Machine-learning estimates, not calculations

{"compound": "film of TiAl(110) [P4/mmm] on ZrO2(001) [P4_2/nmc]", "method": "ML-predicted r²SCAN+rVV10", "remark": "this method failed a lab check: work of separation", "work of separation (WoS) [J/m^2]": 1.7}
{"compound": "CuPd(110) on TaSi2(0001) (C40 structure)", "method": "ML-predicted r²SCAN+rVV10", "remark": "this method has passed no lab check, and failed one on pairs that react", "interfacial cleavage energy [J/m^2]": 4}
{"compound": "film of CaCd2P2(0001) [P-3m1] on SbI3(0001) [R-3]", "method": "ML-predicted r²SCAN+rVV10", "work of separation (WoS) [J/m^2]": 0.4}
{"compound": "Pm-3m TaIr3(110) on Fd-3m Si(111)", "method": "ML-predicted r²SCAN+rVV10", "remark": "this method failed a lab check: work of separation", "work of separation (WoS) [J/m^2]": 4.6}
{"compound": "film of NiAl(110) on fluorite-structured SrF2(111)", "method": "ML-predicted r²SCAN+rVV10", "remark": "this method failed a lab check: a work of adhesion's change between two substrates", "interfacial cleavage energy [J/m^2]": 0.5}
{"compound": "film of ScPt(110) [Pm-3m] on Tl2PtCl6(110) [Fm-3m]", "method": "ML-predicted r²SCAN+rVV10", "remark": "this method failed a lab check: work of separation", "work of separation (WoS) [J/m^2]": 1.7}
{"compound": "film of Pt(100) [Fm-3m] on Sn(110) [I4_1/amd]", "method": "ML-predicted r²SCAN+rVV10", "work of separation (WoS) [J/m^2]": 3.8}
{"compound": "P6322 Ni3N(10-11) on P6/mmm YCu5(11-21)", "method": "ML-predicted r²SCAN+rVV10", "work of separation (WoS) [J/m^2]": 3.7}
{"compound": "film of TmTl(110) [Pm-3m] on CuAl2(110) [I4/mcm]", "method": "ML-predicted r²SCAN+rVV10", "work of separation (WoS) [J/m^2]": 2.1}
{"compound": "film of Mo3Si(100) [Pm-3n] on Gd2Ti2O7(110) [Fd-3m]", "method": "ML-predicted r²SCAN+rVV10", "remark": "this method failed a lab check: work of separation", "work of separation (WoS) [J/m^2]": 1.5}
{"compound": "film of FeSi(100) [P2_13] on Ba2PbO4(001) [I4/mmm]", "method": "ML-predicted r²SCAN+rVV10", "work of separation (WoS) [J/m^2]": 2.3}
{"compound": "film of CuPd(110) on cuprite-structured Cu2O(111)", "method": "ML-predicted r²SCAN+rVV10", "remark": "this method failed a lab check: a work of adhesion's change between two substrates", "interfacial cleavage energy [J/m^2]": 2.2}